Surrogate-model predictions for real and hypothetical materials (not first-principles results):

ML-HSE06 hybrid DFT gives NaLaCdF6 (P3) an estimated E_gap of 7.50 eV.
ML-HSE06 hybrid DFT gives Cs2SnMo3O12 (R-3m) an estimated E_gap of 3.76 eV.
ML-HSE06 hybrid DFT gives trigonal K2Mo3S13 (P31m, no. 157) an estimated E_gap of 2.30 eV.
ML-DD-RSH-CAM gives GaCN2 (R-3m) an estimated E_gap of 3.10 eV.
ML-HSE06 hybrid DFT gives C7H7AlBr2O4 (P-1) an estimated E_gap of 4.59 eV.
ML-HSE06 hybrid DFT predicts that tetragonal NbSe3Tl (P4/nmm, no. 129) has an estimated E_gap of 0.00 eV.
ML-HSE06 hybrid DFT gives rhombohedral BiKTe2 (R-3m, no. 166) an estimated E_gap of 1.64 eV.
ML-HSE06 hybrid DFT predicts that perovskite calcium hafnium sulfide has an estimated E_gap of 2.26 eV.
ML-HSE06 hybrid DFT predicts that cubic F2O2Pb3 (I213, no. 199) has an estimated E_gap of 3.56 eV.
ML-HSE06 hybrid DFT predicts that LaY2ScGe4 (P2/m) has an estimated E_gap of 0.00 eV.
ML-HSE06 hybrid DFT gives trigonal Pu2Rb3S12Y (P3m1, no. 156) an estimated E_gap of 1.63 eV.
ML-HSE06 hybrid DFT gives orthorhombic BeCl4S4Zn5 (Cmm2, no. 35) an estimated E_gap of 4.14 eV.
ML-HSE06 hybrid DFT predicts that monoclinic Ag2BaS2Se2Sn (C2, no. 5) has an estimated E_gap of 1.06 eV.
ML-HSE06 hybrid DFT predicts that monoclinic As3MgPt2 (P21, no. 4) has an estimated E_gap of 0.00 eV.
ML-HSE06 hybrid DFT predicts that monoclinic As8Sr3Te3 (P21/m, no. 11) has an estimated E_gap of 0.86 eV.
ML-HSE06 hybrid DFT predicts that trigonal Hf2O (P-31m, no. 162) has an estimated E_gap of 0.00 eV.
ML-HSE06 hybrid DFT gives hexagonal CrN3Re4 (P-6m2, no. 187) an estimated E_gap of 0.00 eV.
ML-HSE06 hybrid DFT gives monoclinic Mn3O9Si2 (Cm, no. 8) an estimated E_gap of 2.71 eV.
ML-G0W0 with spin-orbit coupling gives rhombohedral H2La2O6SeY2 (R-3m, no. 166) an estimated E_gap of 3.55 eV.
ML-HSE06 hybrid DFT gives LiZnMoPO7 (P-1) an estimated E_gap of 4.60 eV.
ML-HSE06 hybrid DFT predicts that tetragonal Bi3O6Sc3Ta (P4/m, no. 83) has an estimated E_gap of 0.00 eV.
ML-G0W0 with spin-orbit coupling gives cubic KLi2Sb (Fm-3m, no. 225) an estimated E_gap of 2.01 eV.
ML-HSE06 hybrid DFT gives Cs4CuTe4Pt (I-4) an estimated E_gap of 0.34 eV.
ML-DD-RSH-CAM with spin-orbit coupling predicts that SrMg3Ni4O8 (P-1) has an estimated E_gap of 5.42 eV.
ML-HSE06 hybrid DFT gives orthorhombic BaGa2O4 (barium gallate) (Cmcm, no. 63) an estimated E_gap of 3.98 eV.
ML-HSE06 hybrid DFT gives CsAg2NbS4 (Pnma) an estimated E_gap of 2.76 eV.
ML-HSE06 hybrid DFT predicts that tetragonal Ba5Mg3Ni3 (I4/mmm, no. 139) has an estimated E_gap of 0.00 eV.
ML-HSE06 hybrid DFT gives monoclinic IrTaTe (P21, no. 4) an estimated E_gap of 0.48 eV.
ML-HSE06 hybrid DFT predicts that triclinic Mn2Na4O8TiZr (P-1, no. 2) has an estimated E_gap of 3.05 eV.
ML-HSE06 hybrid DFT predicts that Sr8Te4O17 (Cm) has an estimated E_gap of 3.16 eV.
ML-HSE06 hybrid DFT gives trigonal MgN2SrZn (P3m1, no. 156) an estimated E_gap of 2.11 eV.
ML-HSE06 hybrid DFT gives tetragonal CaLa2P2 (P4/mbm, no. 127) an estimated E_gap of 0.00 eV.